Machine-learning estimates, not calculations

LiO(0001) on top of Rb2Te(111)
functional: ML-predicted r2SCAN+rVV10
ideal work of separation: 0.97 J/m²

Ti3O(10-11) on top of Cu2CdSnS4(103)
functional: ML-predicted r2SCAN+rVV10
remark: this method failed a lab check: work of separation
ideal work of separation: 3.38 J/m²

Ti(0001)/SiO2(001) (α-cristobalite type) stack
functional: ML-predicted r2SCAN+rVV10
remark: this method failed a lab check: a work of adhesion's change between two substrates
ideal work of separation: 3.41 J/m²

CrB4(101) on top of Hg3S2Cl2(100)
functional: ML-predicted r2SCAN+rVV10
remark: this method failed a lab check: work of separation
ideal work of separation: 1.28 J/m²

R32 Ni3Se2(10-11) on Im-3m Nb(110)
functional: ML-predicted r2SCAN+rVV10
ideal work of separation: 3.09 J/m²

Pd(100) on top of TlF(100)
functional: ML-predicted r2SCAN+rVV10
remark: this method failed a lab check: work of separation
ideal work of separation: 1.29 J/m²

NiAl(110)/In2O3(11−20) (corundum type) stack
functional: ML-predicted r2SCAN+rVV10
remark: this method failed a lab check: a work of adhesion's change between two substrates
ideal work of separation: 1.91 J/m²

P-62m Pt2Ge(11-21) on Pnma Mg2SiO4(100)
functional: ML-predicted r2SCAN+rVV10
remark: this method failed a lab check: work of separation
ideal work of separation: 1.14 J/m²

Pm-3m HoRh(100) on Pnma TiSi(110)
functional: ML-predicted r2SCAN+rVV10
ideal work of separation: 4.11 J/m²

CaZn2P2(10-11) on top of BaMg2Bi2(10-11)
functional: ML-predicted r2SCAN+rVV10
ideal work of separation: 0.69 J/m²

Pt(111) on top of MoB2(10-11)
functional: ML-predicted r2SCAN+rVV10
ideal work of separation: 4.68 J/m²

IrSi(101) on top of SrAs(10-10)
functional: ML-predicted r2SCAN+rVV10
remark: this method failed a lab check: work of separation
ideal work of separation: 1.92 J/m²

Pt(111) on RuO2(101) (rutile structure)
functional: ML-predicted r2SCAN+rVV10
remark: this method has passed no lab check, and failed one on pairs that react
ideal work of separation: 1.89 J/m²

Ir(100) on top of Ge(100)
functional: ML-predicted r2SCAN+rVV10
remark: this method failed a lab check: work of separation
ideal work of separation: 3.55 J/m²

Ta(111) on top of SrHg(100)
functional: ML-predicted r2SCAN+rVV10
ideal work of separation: 2.51 J/m²

Na(100) on top of BaNb4O6(001)
functional: ML-predicted r2SCAN+rVV10
ideal work of separation: 1.35 J/m²

ZnAs(010) on top of BaMg2Sb2(10-11)
functional: ML-predicted r2SCAN+rVV10
ideal work of separation: 0.83 J/m²

LaS(100) on top of RbHoSe2(10-11)
functional: ML-predicted r2SCAN+rVV10
remark: this method failed a lab check: work of separation
ideal work of separation: 0.68 J/m²

I4/mcm TiSb2(110) on Fm-3m RbF(100)
functional: ML-predicted r2SCAN+rVV10
remark: this method failed a lab check: work of separation
ideal work of separation: 0.3 J/m²

Be(0001)/rock salt-type NbC(110) stack
functional: ML-predicted r2SCAN+rVV10
remark: this method has passed no lab check, and failed one on pairs that react
ideal work of separation: 3.77 J/m²

TaB(010) on top of BaMg2P2(0001)
functional: ML-predicted r2SCAN+rVV10
remark: this method failed a lab check: work of separation
ideal work of separation: 2.07 J/m²

P63/m Si3N4(10-10) on R-3m La2GeI2(0001)
functional: ML-predicted r2SCAN+rVV10
ideal work of separation: 0.28 J/m²

P4/mmm FePd(001) on Fd-3m YRh2(100)
functional: ML-predicted r2SCAN+rVV10
ideal work of separation: 4.21 J/m²

Pb(001) on LaPO4(010) (monazite structure)
functional: ML-predicted r2SCAN+rVV10
remark: this method failed a lab check: a work of adhesion's change between two substrates
ideal work of separation: 0.33 J/m²

Mo3Si(110) on top of Sn(110)
functional: ML-predicted r2SCAN+rVV10
ideal work of separation: 3.57 J/m²

Os(10-10) on top of Al(110)
functional: ML-predicted r2SCAN+rVV10
ideal work of separation: 4.05 J/m²

Pnma PtGe(001) on R-3m Bi2GeTe4(0001)
functional: ML-predicted r2SCAN+rVV10
remark: this method failed a lab check: work of separation
ideal work of separation: 0.55 J/m²

tetragonal MoO2(101) on top of Sb2Te(0001)
functional: ML-predicted r2SCAN+rVV10
ideal work of separation: 0.74 J/m²

Cmcm ZrTe5(021) on Cmcm Ta3N5(001)
functional: ML-predicted r2SCAN+rVV10
remark: this method failed a lab check: work of separation
ideal work of separation: 0.55 J/m²

Co(0001) on BaO-ended BaSnO3(001) (cubic perovskite structure)
functional: ML-predicted r2SCAN+rVV10
remark: this method failed a lab check: a work of adhesion's change between two substrates
ideal work of separation: 0.83 J/m²

NaLuS2(0001) on top of HfSe2(0001)
functional: ML-predicted r2SCAN+rVV10
ideal work of separation: 0.41 J/m²

Fm-3m Ni(110) on I-42d CuGaTe2(110)
functional: ML-predicted r2SCAN+rVV10
remark: this method failed a lab check: work of separation
ideal work of separation: 2.53 J/m²